# Approximate values from a learned model for possibly hypothetical materials (not simulated directly)

ML-r2SCAN meta-GGA gives Sr$_{5}$Ge$_{3}$ on N-terminated diamond (001) an energy per unit interface area of 2.32 J m⁻².
ML-GGA-PBEsol gives rhombohedral Fe$_{4}$B$_{3}$ (R3m, rhombohedral) an intrinsic resistivity at 300 K of 48 μΩ cm.
ML-HSE06 hybrid DFT predicts that As on S's site in NaSbSeS (R3m) (remark: further charges may be stable) has a (0/−) defect level above the top of the valence band of 0.20 eV.
ML-HSE06+SOC gives the junction between Ge$_{0.21875}$Si$_{0.78125}$ and Ge$_{0.71875}$Si$_{0.28125}$, coherently strained to (110)-oriented Ge (remark: this method failed a lab check) a CBM of Si$_{0.28125}$Ge$_{0.71875}$ relative to Si$_{0.78125}$Ge$_{0.21875}$ of 0.30 eV.
ML-r2SCANh gives orthorhombic Li$_{5}$LaAlPS$_{7}$ (Pna2$_{1}$, orthorhombic) an estimated bandgap energy of 3.21 eV.
ML-r2SCAN meta-GGA predicts that Hf2MnFe3 (Pmma) has a shear modulus μ of 88 GPa.
ML-r2SCAN meta-GGA predicts that H in Pt at 550 K has a GB segregation free energy of -0.14 eV.
ML-r2SCAN meta-GGA predicts that amorphous Mg-Si alloy (22 at.% Si, balance Mg) (remark: a learned potential made the glass; the modulus is about 15% above a fully relaxed glass's) has a Young modulus of 50.8 GPa.
ML-r2SCAN+rVV10 predicts that trigonal Sr$_{6}$Mg$_{2}$Sb$_{2}$Te$_{5}$ (P$\bar{3}$m1, trigonal) has a shear modulus μ of 24.5 GPa.
ML-r2SCAN+rVV10 predicts that amorphous zinc germanium gallium oxide (Zn$_{0.76}$Ge$_{0.2}$Ga$_{0.04}$O$_{1.22}$) (remark: a learned potential made the glass) has a mass density (ρ) of 5.24 g/cm3.
ML-r2SCAN meta-GGA predicts that orthorhombic Li$_{2}$AsPH$_{4}$O$_{8}$ (Pna2$_{1}$, orthorhombic) has an electron effective mass m* of 0.65 m_e.
ML-r2SCAN meta-GGA predicts that the (100) surface of C13H11ClO3S (P-1) has an ionisation energy of 5.60 eV.
ML-r2SCAN+rVV10 gives the ThO$_{2}$ (111) (fluorite type)–Li (110) interface (remark: this method failed a lab check) a work of separation W$_{sep}$ of 0.81 J m⁻².
ML-r2SCAN meta-GGA predicts that a-Ge-Te (38 at.% Te, balance Ge) (remark: a learned potential made the glass) has a static dielectric constant of 28.2.
ML-r2SCAN+rVV10 gives bilayer AuI (remark: this method failed a lab check) an ideal work of separation of 0.262 J m⁻².
ML-r2SCAN meta-GGA predicts that tetragonal MgMnRu$_{4}$Ga$_{2}$ (P4/mmm, tetragonal) has a free-carrier plasma frequency of 3.69 eV.
ML-r2SCAN with HSE06's shift gives a-Te-Se-As (37 at.% Se and 8 at.% As, balance Te) (remark: a learned potential made the glass; this method failed a lab check) an estimated optical band gap (Tauc) of 0.68 eV.
ML-r2SCAN meta-GGA predicts that MgTl (Pm-3m) has an intrinsic resistivity at 300 K of 9.0 μΩ cm.
ML-r2SCAN meta-GGA predicts that orthorhombic WCo$_{2}$Au (Cmcm, orthorhombic) has an estimated bandgap energy of 0.00 eV.
an ML model of a dielectric-dependent hybrid+SOC predicts that β-Al1.25In0.25Ga0.5O3/β-Al0.5In0.25Ga1.25O3 on β-Ga2O3(001) (remark: this method failed a lab check) has a CBM of β-Al$_{0.5}$In$_{0.25}$Ga$_{1.25}$O$_{3}$ relative to β-Al$_{1.25}$In$_{0.25}$Ga$_{0.5}$O$_{3}$ of -0.46 eV.
ML-r2SCAN meta-GGA gives amorphous Si70Ca30 oxynitride with 27% N (remark: a learned potential made the glass) a static dielectric constant of 8.2.
ML-HSE06 hybrid DFT predicts that a P$_\text{N}$ center in monoclinic CsNa$_{2}$Hf$_{6}$N$_{9}$ (C2/m, monoclinic) (remark: further charges may be stable) has a (+/0) defect level above the top of the valence band of 0.72 eV.
ML-r2SCAN+rVV10 gives a-As-S-In-P (35 at.% S, 21 at.% In and 7 at.% P, balance As) (remark: a learned potential made the glass) a Young modulus of 34.3 GPa.
ML-r2SCAN meta-GGA gives a (021) slab of orthorhombic GdGeH (Cmcm, orthorhombic) an E$_{surf}$ of 0.97 J m⁻².
ML-r2SCAN+rVV10 gives a (10$\bar{1}$2) slab of trigonal YAl$_{3}$Te$_{6}$ (P$\bar{3}$1c, trigonal) an ionisation energy of 5.69 eV.
ML-r2SCAN meta-GGA gives rhombohedral AuIn$_{3}$Sn$_{2}$Se$_{8}$ (R3m, rhombohedral) a formation energy from the elements of -0.48 eV per atom.
ML-r2SCAN+rVV10 with HSE06 band edges gives P on S's site in Cd4Te3S (Pmm2) (remark: further charges may be stable) a (0/−) defect level above the top of the valence band of 0.16 eV.
ML-r2SCAN meta-GGA gives crystalline TiVN$_{2}$ in contact with a-Al$_{2}$O$_{3}$ (remark: a learned potential made the glass; this method failed a lab check) an effective workfunction Φ$_{eff}$ of 3.62 eV.
ML-r2SCAN meta-GGA gives orthorhombic BaTaVO$_{6}$ (Pmc2$_{1}$, orthorhombic) an electron effective mass m* of 2.17 m_e.
ML-r2SCAN+rVV10 gives monoclinic FeMoN$_{3}$ (C2/c, monoclinic) a formation energy from the elements of -0.16 eV per atom.
ML-r2SCAN+rVV10 predicts that triclinic C$_{14}$H$_{10}$BrN$_{3}$O$_{3}$ (P1, triclinic) has an estimated bandgap energy of 2.32 eV.
ML-HSE06 hybrid DFT predicts that amorphous silicon magnesium oxide (Mg/(Si+Mg) = 0.36) (remark: a learned potential made the glass) has an estimated bandgap with tail states of 5.49 eV.